Every entry in this file is a machine-learned estimate of what the listed functional would return, not a calculated or measured result. Some random noise has been added.

Estimated hybrid DFT (HSE06) puts the binding energy (positive if bound) for neutral defects for C on Ge's site next to Co on Si's site in zinc-blende SiGe (F-43m, an ordered alloy) at 0.8 eV.
Method: estimated hybrid DFT (HSE06); property: binding energy of the complex (energy cost of separating the pair) for neutral defects; structure: W_Ge–O_Si in zinc-blende SiGe (ordered mixed crystal); value: 2.9 eV.
The estimated hybrid DFT (HSE06) capture energy (drop in energy on adding one neutral interstitial to the neutral cluster) for diamond-cubic Ge (Fd-3m, #227) containing a single Cl interstitial attached to the P2V complex is 2.98 eV.
Entry for the S–Li complex (SSi–LiSi) in zinc-blende SiGe (an ordered alloy): estimated hybrid DFT (HSE06) binding energy (positive if they attract) (between neutral defects) = about 1.3 eV.
When the Hf_i–Ti_i pair in Si is treated with estimated hybrid DFT (HSE06), the pairing energy for neutral pair from neutral constituents (> 0 is attractive) is 1.2 eV.
This section concerns one Ta atom in an interstitial position held at the vacancy-centred Ga3V cluster in diamond cubic Si (#227), whose incremental binding energy (separate cluster and interstitial minus the combined complex, all neutral) in estimated hybrid DFT (HSE06) is 2.0 eV.
The estimated hybrid DFT (HSE06) functional places the sequential binding energy (energy with which the preformed neutral cluster holds one further neutral interstitial) for a complex of one vacancy and one B on adjoining lattice sites in diamond cubic Si (Fd-3m) after capturing the Sc interstitial at about 4.1 eV.
For a vacancy of Si next to Sn on Ge's site in zinc-blende SiGe (F-43m, an ordered alloy), we find the estimated hybrid DFT (HSE06) binding energy (positive if they attract) (between neutral defects) to be about 1.3 eV.
The table lists the estimated hybrid DFT (HSE06) vacancy-dopant cluster binding energy (amount by which the neutral cluster lies below all its isolated neutral parts) for a complex of one vacancy and one N and two P on adjoining lattice sites in Ge as 4.4 eV.
As for Mo at an interstitial site attached to a vacant site bordered by two As in substitutional positions in diamond cubic silicon, the interstitial detachment energy (cost of moving the added interstitial far from the cluster, all species neutral) with estimated hybrid DFT (HSE06) comes out at 2.7 eV.
Question: For the cobalt-hydrogen pair (Co$_\text{Ge}$–H$_\text{i}$) in zinc-blende SiGe (chemically ordered alloy), what is the binding energy E$_{b}$ (neutral pair from neutral constituents, positive means attraction) in estimated hybrid DFT (HSE06)? Answer: about 2.4 eV.
Our estimated hybrid DFT (HSE06) estimate of the binding energy of the added interstitial for one Co atom in an interstitial position bound to a complex of one vacancy and four Al on adjoining lattice sites in diamond cubic Si (Fd-3m) (remark: all defects neutral) is 1.8 eV.
The short answer is that the estimated hybrid DFT (HSE06) binding energy (positive if they attract) (between neutral defects) for Ru on Ge's site next to interstitial W in diamond-cubic Ge (Fd-3m) is 1.7 eV.
If you need the pair binding energy for neutral pair from neutral constituents (energy cost of separating the pair) for the W(Ge)-Mo(i) associate in diamond-cubic Ge (Fd-3m), estimated hybrid DFT (HSE06) gives about 2.3 eV.
